About these data: all values are estimated by a machine-learned model of the named method and are neither calculated nor measured. Some random noise has been added.

Entry for the interface between CoAl(110) and FeB-type ZrSi(111) containing H at a dose of 1.0e15 cm^-2 (remark: not checked against measurements): ML-r2SCAN relaxed separation energy per unit area = 1.5 J/m².
For the relaxed work of separation for the Cu(111)/Al2O3(0001) (corundum structure) interface after the addition of Cl at 0.69 monolayer coverage (remark: this method failed a lab check: a work of adhesion's change between two substrates), the ML-r2SCAN+rVV10 value is about 0.6 J/m².
The predicted relaxed interfacial work of separation for the Re(0001)/MoO2(-101) (tugarinovite structure) interface with 3.7e14 S atoms per square centimetre (remark: this method has passed no lab check, and failed one on pairs that react), using ML-r2SCAN+rVV10, is about 1.22 J/m2.
Note on a layer of Re(0001) on a substrate of Hf-ended orthorhombic perovskite-type SrHfO3(010) with O impurities at 1.0e15 cm⁻² sandwiched between them (remark: not checked against measurements): relaxed work of separation (impurity left on the energetically preferred surface) with ML-r2SCAN is 0.8 J/m2.
Within the ML-r2SCAN approximation, the relaxed work of separation (impurity left on the energetically preferred surface) for Re(0001)/MoO2(010) (tugarinovite structure) with 3.7 atoms of H per square nanometre between film and substrate (remark: not checked against measurements) takes the value about 1.35 J/m2.
As for WC-ended W2C(110) (ζ-Fe2N structure) covered first with Ti at 0.95 monolayer coverage and then with W(110) (remark: this method has passed no lab check, and failed one on pairs that react), the relaxed separation work with ML-r2SCAN+rVV10 comes out at 5.09 J/m2.
When Cd(0001) bonded to B-ended NbB2(0001) (aluminium diboride structure) with 5.2e14 atoms/cm² of Al in between (remark: this method has passed no lab check, and failed one on pairs that react) is treated with ML-r2SCAN+rVV10, the relaxed work of adhesion is about 1.85 J/m2.
We consider rhenium diboride-type ReB2(11-20) covered first with O at 5.3 atoms per nm² and then with Ag(111) (remark: this method has passed no lab check, and failed one on pairs that react), for which the ML-r2SCAN+rVV10 work of separation is 1.72 J/m².
Our ML-r2SCAN+rVV10 estimate of the relaxed separation work for an interface holding O impurities at 5.3e14 cm⁻² between CuZn(110) and A-type sesquioxide-type La2O3(0001) (remark: this method failed a lab check: a work of adhesion's change between two substrates) is about 1.23 J/m2.
Entry for MnP-type NiGe(210) coated with Fe(110), with C impurities at 8.0e14 cm⁻² at the boundary (remark: this method has passed no lab check, and failed one on pairs that react): ML-r2SCAN+rVV10 separation energy per unit area (after relaxation, impurity kept on the side that minimizes the energy) = about 2.05 J/m².
For the relaxed separation work of the interface between Pd(001) and MgO(110) (rock salt structure) containing 3/4 ML of N (remark: this method failed a lab check: a work of adhesion's change between two substrates), ML-r2SCAN+rVV10 yields 0.4 J/m2.
With the ML-r2SCAN functional, the relaxed adhesion energy (work per area to split the interface, minimized over which surface keeps the impurity) for Pt(111) on B-type pentoxide-type Nb2O5(111) with an amount of F equivalent to 0.93 ML where the two meet (remark: not checked against measurements) works out to about 0.6 J/m2.
Modelling an interface holding F at 0.23 monolayer coverage between W(110) and rock salt-type TiN(110) (remark: not checked against measurements) with ML-r2SCAN, one finds that the separation energy per unit area (after relaxation, impurity kept on the side that minimizes the energy) is 1.1 J/m2.
Question: For the In(101)/FeB-type TiSi(210) stack with S at 6.2 atoms per nm² between the layers (remark: this method has passed no lab check, and failed one on pairs that react), what is the work of separation (relaxed separated slabs minus the joined interface, per unit area, with the impurity on its preferred side) in ML-r2SCAN+rVV10? Answer: 0.6 J/m2.
System: the Fe(110)/rock salt-type NaCl(110) boundary decorated with Si at 0.67 monolayer coverage (remark: this method failed a lab check: a work of adhesion's change between two substrates); functional: ML-r2SCAN+rVV10; relaxed separation work (lower of the values for leaving the impurity on the film or on the substrate): about 0.5 J/m².
ML-r2SCAN+rVV10 separation energy per unit area (after relaxation, impurity kept on the side that minimizes the energy) for Na(110) in contact with Sn-ended 211 MAX-type Zr2SnC(0001) across an interface containing O at a coverage of 0.69 ML (remark: this method has passed no lab check, and failed one on pairs that react): 1.01 J/m2.
When the Cu(111)/monoclinic tungsten trioxide-type WO3(010) interface after the addition of 4.5e14 atoms/cm² of C (remark: this method failed a lab check: a work of adhesion's change between two substrates) is treated with ML-r2SCAN+rVV10, the film-substrate work of separation (including relaxation, with the impurity remaining on the surface where it is more stable) is about 0.7 J/m².
